Be in Cu at 700 K / ML-DFT-r2SCAN / Gibbs energy of GB segregation -0.40 eV
Sc impurity in Al at T = 700 K / ML-DFT-r2SCAN / Gibbs energy of GB segregation -0.37 eV